## Ho<sub>2</sub>N [R-3m]
ML-optB86b-vdW results
ΔH<sub>f</sub>: -1.29 eV/atom

## HfSrO<sub>5</sub> [Cc]
ML-r2SCAN results
ΔH<sub>f</sub>: -2.41 eV/atom

## RhNi<sub>5</sub>TlScHf<sub>2</sub> [P-3m1]
ML-r2SCAN results
ΔH<sub>f</sub>: -0.44 eV/atom

## SnTiRu<sub>2</sub> [Pmma]
ML-r2SCAN+rVV10 results
ΔH<sub>f</sub>: -0.48 eV/atom

## YScZrO5 [P4mm]
ML-r2SCAN results
ΔH<sub>f</sub>: -3.69 eV/atom

## Y2OsAu [Fm-3m]
ML-r2SCAN+rVV10 results
ΔH<sub>f</sub>: -0.50 eV/atom

## MnFeCo<sub>3</sub>Te<sub>2</sub>Pd<sub>8</sub> [Pm]
ML-r2SCAN results
ΔH<sub>f</sub>: -0.14 eV/atom

## Sn<sub>3</sub>ZnSr [I4mm]
ML-r2SCAN results
ΔH<sub>f</sub>: -0.30 eV/atom

## SnZnLa<sub>2</sub>O<sub>6</sub> [Cm]
ML-r2SCAN results
ΔH<sub>f</sub>: -2.75 eV/atom

## Ga<sub>2</sub>InGd<sub>3</sub>Nd<sub>6</sub>Se<sub>18</sub> [P4<sub>2</sub>/mnm]
ML-r2SCAN results
ΔH<sub>f</sub>: -1.81 eV/atom

## SnSr<sub>3</sub>AsSe<sub>2</sub>S<sub>5</sub> [P2<sub>1</sub>/c]
ML-r2SCAN+rVV10 results
ΔH<sub>f</sub>: -1.39 eV/atom

## CaMnPoSe [Immm]
ML-r2SCAN results
ΔH<sub>f</sub>: -1.28 eV/atom